Machine-learning estimates, not calculations

Calculations on a pair made of aluminum-site silicon and vanadium at an interstitial site in α-Al$_2$O$_3$ (#167) with ML-DFT-HSE06 (remark: shallow levels aren't counted) yield a transition level above valence band (+3/+2) of 3.65 eV.